ML estimates

Within ML-r2SCAN+U, MnHg3MoS3F24 in P-1 is found to have a me* of 4.7 m0.